Learned estimates of DFT results for known or invented materials (not first-principles results)

ML-r2SCAN meta-GGA run on LaMgAuSi in F-43m finished: ε2^inter(0.75 eV) = 48.4
ML-r2SCAN meta-GGA run on YInSi in I41md finished: ε2^inter(0.75 eV) = 47.7
ML-r2SCAN meta-GGA run on Mg5FeIn2 in I4/mmm finished: ε2^inter(0.75 eV) = 61
ML-r2SCAN meta-GGA run on Sc3Zn2Ir in Cmmm finished: ε2^inter(0.75 eV) = 30.3
ML-r2SCAN meta-GGA run on GdOsCu2Al4 in R-3m finished: ε2^inter(0.75 eV) = 37.2
ML-r2SCAN meta-GGA run on AgGaAl in P3m1 finished: ε2^inter(0.75 eV) = 87
ML-r2SCAN meta-GGA run on SrLaRu2Ge2 in P4mm finished: ε2^inter(0.75 eV) = 14.5
ML-r2SCAN meta-GGA run on SrPd6As4 in P-6m2 finished: ε2^inter(0.75 eV) = 56
ML-r2SCAN meta-GGA run on AgSn12Pd2Pt6 in P21/c finished: ε2^inter(0.75 eV) = 49.9
ML-r2SCAN meta-GGA run on AuNi6Al5 in Immm finished: ε2^inter(0.75 eV) = 19.6
ML-r²SCAN+rVV10 run on BaRhBi2 in Pmm2 finished: ε2^inter(0.75 eV) = 30.5
ML-r2SCAN meta-GGA run on Cs4Fe3Co2Ir15 in P42/nmc finished: ε2^inter(0.75 eV) = 34.1
ML-r2SCAN meta-GGA run on MnVN in P4/nmm finished: ε2^inter(0.75 eV) = 29.7
ML-r2SCAN meta-GGA run on Au4Ca2Sn5 in C2/m finished: ε2^inter(0.75 eV) = 66
ML-r2SCAN meta-GGA run on Ni6RhY in P4/mmm finished: ε2^inter(0.75 eV) = 57
ML-r2SCAN meta-GGA run on Sr2IrSb10 in Pbam finished: ε2^inter(0.75 eV) = 24.9
ML-r2SCAN meta-GGA run on La4Ir2Zn in R-3m finished: ε2^inter(0.75 eV) = 40.7
ML-r2SCAN meta-GGA run on TiTaCrMn in F-43m finished: ε2^inter(0.75 eV) = 25.4
ML-r2SCAN meta-GGA run on Nb2OsB2 in P4/mnc finished: ε2^inter(0.75 eV) = 53
ML-r2SCAN meta-GGA run on Y5CAs2 in Pbam finished: ε2^inter(0.75 eV) = 27.9
ML-r2SCAN meta-GGA run on Ni3P2Ge in P4/mmm finished: ε2^inter(0.75 eV) = 38.8
ML-r2SCAN meta-GGA run on Ca2YNi6Al9 in P6/mmm finished: ε2^inter(0.75 eV) = 56
ML-r2SCAN meta-GGA run on LaCaRh2 in P-6m2 finished: ε2^inter(0.75 eV) = 29.4
ML-r2SCAN meta-GGA run on ZrTi2Ge in Cmcm finished: ε2^inter(0.75 eV) = 35.1